Estimated by a model fitted to DFT

Pd2B (010)/SnF4 (001)
functional: ML-predicted r2SCAN+rVV10
remark: this method failed a lab check: work of separation
work of separation: 0.5 J/m²